Machine-learning estimates, not calculations

- ZrSi2(010)/LaCu2(10-11): estimated r2SCAN+rVV10 interfacial work of separation 3.2 J/m^2
- HfH2(101)/GeSe(100): estimated r2SCAN+rVV10 (remark: this method failed a lab check: work of separation) interfacial work of separation 1.22 J/m^2
- Cmcm BaZnOS(010) on Fd-3m ZnCr2O4(100): estimated r2SCAN+rVV10 interfacial work of separation 0.93 J/m^2
- Mg(0001)/Cs2Se3(110): estimated r2SCAN+rVV10 (remark: this method failed a lab check: work of separation) interfacial work of separation 0.81 J/m^2